Surrogate-model predictions

Crystal & Space group & Case & Theory & Remark & Result \\
\hline
diamond-cubic Ge & Fd-3m & nearest-neighbor pair of a Na interstitial and substitutional K on the Ge sublattice & ML-predicted HSE06 & - & charge-conserving binding energy for K_Ge(-3) + Na_i(+1) → K_Ge–Na_i(-2) 1.03 eV \\
InGaZnO4 & P2/m & complex of Ge substituting for Zn and Si in place of one Zn atom, an ordered alloy & estimated HSE06 & shallow levels aren't counted & +4/+2 level, VBM-referenced 2.84 eV \\
Hf0.5Zr0.5O2 in hafnia's polar orthorhombic form, with Hf and Zr in alternate (001) planes & - & Sc on the Zr sublattice adjacent to substitutional Ti on the Hf site & ML-predicted HSE06 & - & stabilization energy of the pair in Sc_Zr(-1) + Ti_Hf(-2) → Sc_Zr–Ti_Hf(-3) -0.27 eV \\
bixbyite In2O3 & - & S on O's site next to a vacancy of In & ML-predicted HSE06 & - & pair binding energy (S_O(+2) + v_In(+1) → S_O–v_In(+3)) 5.54 eV \\
cubic BAs & - & Si replacing a B atom next to an O interstitial & ML-HSE06 & - & charge-neutral pair binding energy 0.09 eV \\
polar orthorhombic HfO2 & - & first-neighbour pair formed by the Cu interstitial and the Nb-on-Hf substitution & ML-estimated HSE06 & - & energy lowering upon pairing, Nb_Hf(-3) + Cu_i(-1) → Nb_Hf–Cu_i(-4) 0.63 eV \\
cuprite Cu2O & - & Co interstitial in charge state +2 & surrogate r2SCAN & - & activation energy for migration 0.35 eV \\
diamond cubic Si & - & nearest-neighbor pair of substitutional Zn on the Si sublattice and Sr in place of one Si atom & estimated HSE06 & - & energy released by the reaction Sr_Si(0) + Zn_Si(-1) → Sr_Si–Zn_Si(-1) 1.96 eV \\
β-Ga2O3 & - & 1NN complex of a single Ga vacancy with substitutional P on the Ga site & estimated HSE06 & shallow levels aren't counted & transition level above valence band (0/-1) 1.6 eV \\
wurtzite GaN & P63mc & lithium interstitial paired with a nitrogen interstitial & ML-HSE06 & - & binding energy for all-neutral constituents 2 eV \\
4H-SiC & - & Pd on the C sublattice immediately neighbouring interstitial Ni & surrogate HSE06 & - & binding energy (positive if they attract) (Pd_C(-2) + Ni_i(0) → Pd_C–Ni_i(-2)) 0.95 eV \\
wurtzite BeO & - & Hf at a Be site beside a B atom occupying a Be site & ML-predicted HSE06 & shallow levels aren't counted & ε(-1/-3) above the valence band maximum 8 eV \\
bulk hexagonal BN & - & substitutional Ga on the N site directly beside Si occupying one N site & ML-HSE06 & - & fixed-charge binding energy for Ga_N(0) + Si_N(0) → Ga_N–Si_N(0) 2.14 eV \\
wurtzite AlN & - & Sn_Al-Cl_i pair & estimated HSE06 & - & binding energy (positive if they attract) (between neutral defects) 2.35 eV \\
zinc-blende GaP & - & nearest-neighbor pair of an extra, interstitial Na atom and a C atom at an interstitial site & surrogate HSE06 & - & binding energy of the complex formed via C_i(-2) + Na_i(+1) → C_i–Na_i(-1) 1.43 eV \\
YF3 & Pnma & interstitial Ga in the +1 charge state, orthorhombic & ML-r2SCAN & - & activation energy for migration 1.05 eV \\